Values estimated by a neural network for real and hypothetical materials (not calculations).

* neodymium oxyfluoride (NdOF) (space group P4/nmm), (0 0 1)-oriented surface, from the bulk band edges: ML-DFT-HSE06 (remark: 4f levels left out) ionization energy 7.89 eV
* Y4Ni3Co (space group Pm): ML-DFT-r2SCAN bulk modulus 76 GPa
* SbTe3 (space group Cmcm): ML-r2SCAN+rVV10 estimated band gap 0.00 eV
* RaCu3P2O8(OH)2 (space group R-3m): ML-r2SCAN+U hole mass 5.2 m_e
* R-3m CdCN2(11-20) on Fd-3m ZnAl2S4(111): ML-r2SCAN+rVV10 with HSE06 band edges valence offset (film less substrate) -0.06 eV
* Bi3SeS3 (space group P21/m): ML-r2SCAN+rVV10 bulk modulus 39.1 GPa
* largely disordered CaZr on amorphous ZrO2: ML-DFT-r2SCAN (remark: a learned potential made the glass; this method failed a lab check) effective work function 3.52 eV
* La2NiAu3 (space group Pmm2), (101) surface: ML-DFT-r2SCAN work function 3.21 eV
* GaSb/In0.6875Al0.3125As0.75Sb0.25 on InAs(110): ML-HSE06 + spin-orbit coupling (remark: this method failed a lab check) electron barrier from the first layer into the second -0.54 eV
* Fd-3m TiW(110) [bcc (110)] on Pnma LaLuO3(111): ML-r2SCAN+rVV10 with HSE06 band edges (remark: this method failed a lab check) electron barrier 2.37 eV
* CuAu(101)/B-terminated ZrB2(0001): ML-r2SCAN+rVV10 (remark: this method failed a lab check) work of separation 3.37 J/m²
* ordered Ge0.125Si0.875C (1 0 0) (space group Pmm2): ML-DFT-r2SCAN surface energy 2.99 J/m²
* a-Hf-Sc-O (cation ratio Hf:Sc = 94:6): ML-r2SCAN+rVV10 (remark: a learned potential made the glass) density 9.26 g/cm³
* MoGe2S4 in bilayer form: ML-r2SCAN+rVV10 (remark: this method failed a lab check) work of separation 0.321 J/m²
* Mg2BSbO6 (space group R3): ML-DFT-r2SCAN static dielectric constant 9.0
* Tl2HfW3O12 (space group R-3m): ML-DFT-r2SCAN static dielectric constant 49.8
* interface between crystalline AlMo and a-ZrO2, with 2 interfacial O atoms per nm²: ML-DFT-r2SCAN (remark: a learned potential made the glass) unrelaxed work of separation 2.95 J/m²
* Li2PdO2(001) (Immm)/SrTiO3(100) (Pm-3m) heterojunction: ML-r2SCAN+rVV10 with HSE06 band edges valence offset (film less substrate) 0.93 eV
* NaSbO3/Ba0.5Pb0.5TiO3 on LaAlO3(001): an ML model of a dielectric-dependent hybrid + spin-orbit coupling (remark: this method failed a lab check) electron barrier from the first layer into the second 0.53 eV
* Sc2C(01-11) (P-3m1)/HgCdTe2(100) (P-4m2) [zincblende (110)] interface: ML-r2SCAN+rVV10 with HSE06 band edges (remark: this method failed a lab check) electron barrier -0.50 eV
* In0.625Ga0.375P/Zn0.6875Cd0.3125S on GaAs(001): ML-HSE06 + spin-orbit coupling (remark: this method failed a lab check) hole barrier from the first layer into the second 0.95 eV
* Cr dissolved in Co (hcp) at 650 K: ML-DFT-r2SCAN free energy of segregation to grain boundaries -0.17 eV
* Zr4Ti2Be3Co4Se3 (space group P1): ML-DFT-r2SCAN shear modulus 73 GPa
* ZrCoP (space group F-43m): ML-DFT-r2SCAN electronic permittivity 16.8
* Zr5Si3/InGaP2(001) contact: ML-DFT-r2SCAN interface energy -0.30 J/m²
* VGe2 on Si(001), with segregated C: ML-DFT-r2SCAN interface energy 1.23 J/m²
* Ni3S2(10-11) (R32)/6H SiC(10-10) interface: ML-r2SCAN+rVV10 with HSE06 band edges (remark: this method failed a lab check) electron barrier 1.57 eV
* Mg2CoNbO6 (space group R3): ML-DFT-r2SCAN hole mass 6.5 m_e
* perovskite calcium stannate, hydrogen interstitial (H_i): ML-DFT-HSE06 (remark: further charges may be stable) transition level above valence band (+1/0) 4.19 eV
* a-Mg0.7Ta0.3S1.45 on GaN: ML-r2SCAN with hybrid band edges (remark: a learned potential made the glass; this method failed a lab check) electron barrier 0.99 eV
* TbCu2Al (space group P63/mmc), neutral vacancy on the copper sublattice (VCu), Cu-rich regime: ML-DFT-r2SCAN formation energy 0.98 eV
* In0.5Al0.4375Ga0.0625P/Al0.25Ga0.75As on a (001) GaAs substrate: ML-HSE06 + spin-orbit coupling (remark: this method failed a lab check) electron barrier from the first layer into the second 0.02 eV